Predictions of a model fitted to DFT.

trigonal Nb₈RhC₂N₇ (P3)
functional: ML-DFT (r2SCAN)
unscreened plasma frequency: 2.71 eV

MgTi3O7 (Cc)
functional: ML-hybrid DFT (HSE06)
remark: without LO-TO splitting
ω_max(Γ): 853 1/cm

amorphous Mg70Ni22Si8 oxide
functional: ML-DFT (r2SCAN)
remark: a learned potential made the glass
predicted bandgap energy with band tails included: 3.17 eV

crystalline CuIr/a-Al₂O₃ interface, with 2 O/nm² at the interface
functional: ML-DFT (r2SCAN)
remark: a learned potential made the glass
unrelaxed work of separation: 1.51 J/m2

tetragonal Ca₂Ni₄CuGe₃ (P-4m2)
functional: ML-DFT (r2SCAN)
modulus of rigidity (G): 33.6 GPa

monoclinic CaTi₂O₂(PO₄)₂ (P2₁/c), (001) surface, from the bulk band edges
functional: ML-DFT (r2SCAN)
ionization energy: 7.16 eV

monoclinic InGa₂Te₃ (C2/m), iron-on-tellurium substitution
functional: ML-r2SCAN+rVV10 with HSE06 band edges
remark: further charges may be stable
transition level ε(0/-) measured from the VBM: 0.60 eV

tetragonal Rb₂CsOBr (P4/mmm)
functional: ML-r2SCAN+rVV10
electron effective mass: 0.38 m0

As2Tc (Cmmm)
functional: ML-DFT (r2SCAN)
modulus of rigidity (G): 93 GPa

monoclinic Cu₂InGe (P2₁/m)
functional: ML-DFT (r2SCAN)
incompressibility: 88 GPa

Ti5NbSn2 (I4/mmm)
functional: ML-DFT (r2SCAN)
incompressibility: 122 GPa

Ti2N on GaAs(110)
functional: ML-r2SCAN with HSE06 band edges
remark: this method failed a lab check
Φ_Bn: 0.53 eV

stannite-type copper magnesium tin sulfide, chlorine-on-sulfur substitution
functional: ML-DD-RSH-CAM
remark: further charges may be stable
transition level ε(0/-) measured from the VBM: 1.85 eV

palladium(100) [Fm-3m]/zinc silicon arsenide (100) [I-42d] stack
functional: ML-r2SCAN+rVV10
remark: this method failed a lab check
work of separation: 3.10 J/m2

tetragonal MgPd₆Pb (P4/mmm)
functional: ML-DFT (r2SCAN)
incompressibility: 145 GPa

hexagonal tantalum disilicide (TaSi₂) (P6₂22), silicon diffusion via vacancies, path: the easiest
functional: ML-r2SCAN on a learned potential's paths
migration barrier: 0.46 eV